All results below come from a machine-learned surrogate that estimates what the named method would give; none is a calculation or measurement. Some random noise has been added.

Next is Ti substituting for Sn next to an interstitial Mo atom (Ti_Sn–Mo_i) in rutile SnO2, where ML-predicted DFT-HSE06 puts the pair binding energy (positive if bound) for neutral defects at 1.2 eV.
Applied to the W_Ge-Bi_Ge associate in diamond-cubic Ge, ML-predicted DFT-HSE06 gives the binding energy E_b (neutral defects, isolated defects minus complex) as about 1.3 eV.
The binding energy (positive if they attract) (between neutral defects) that ML-predicted DFT-HSE06 assigns to the complex formed by a Sn atom occupying a Zn lattice site and an Al atom occupying a Zn lattice site in wurtzite ZnO (P63mc) is 0.5 eV.
ML-predicted DFT-r2SCAN best-site segregation energy for boron at an interstitial site in the interfacial region of In/Ge(110) (remark: an idealized interface): about -2.5 eV.
If ML-predicted DFT-HSE06 is used for Be on W's site next to F on Se's site in 2H-WSe2 (P63/mmc), the resulting binding energy (positive if they attract) (between neutral defects) is 2.36 eV.
